Estimated by a model fitted to DFT

| crystal | theory | remark | ideal work of separation [J/m^2] |
|---|---|---|---|
| Co(10-10) [P63/mmc] with a LuPd(111) [Pm-3m] overlayer | ML-r2SCAN+rVV10 | - | 3.38 |
| Cu2CdSiS4(010) [Pmn21] with a TaSb2(10-1) [C2/m] overlayer | ML-r2SCAN+rVV10 | this method failed a lab check: work of separation | 0.4 |
| Cu(111) on top of Li3PO4(110) (lithiophosphate type) | ML-r2SCAN+rVV10 | this method failed a lab check: a work of adhesion's change between two substrates | 0.55 |
| NdMg2(110) [Fd-3m] with a LuIr2(110) [Fd-3m] overlayer | ML-r2SCAN+rVV10 | - | 3.65 |
| Nb2GaC(0001) [P63/mmc] with a WSi2(110) [I4/mmm] overlayer | ML-r2SCAN+rVV10 | - | 5.03 |
| Mg2GeO4(111) [Fd-3m] with a Ba3MgNb2O9(0001) [P-3m1] overlayer | ML-r2SCAN+rVV10 | - | 2.89 |
| CoSi(100) [P213] with a Ni3P(100) [I-4] overlayer | ML-r2SCAN+rVV10 | - | 3.61 |
| Fd-3m LaRh2(100) on I41md TaAs(001) | ML-r2SCAN+rVV10 | - | 3.94 |
| Pm-3m NdZn(111) on Pnma Fe3C(010) | ML-r2SCAN+rVV10 | - | 3.15 |
| P42/mnm SnO2(110) on R-3m YOF(0001) | ML-r2SCAN+rVV10 | - | 1.09 |
| MgTa2O6(101) [P42/mnm] with a Li(100) [Im-3m] overlayer | ML-r2SCAN+rVV10 | this method failed a lab check: work of separation | 1.52 |
| P63/mmc Lu(10-10) on Fd-3m LuIr2(111) | ML-r2SCAN+rVV10 | - | 4.83 |